In0.5Ga0.5P/GaAs0.3125P0.4375Sb0.25 on InP(110) | ML-HSE06 + spin-orbit coupling | predicted first layer's gap: 1.17 eV
interface of In0.625Al0.1875Ga0.1875As with Cd0.5625Mg0.4375S, coherently strained to (110)-oriented InP | ML-HSE06 + spin-orbit coupling | predicted first layer's gap: 0.87 eV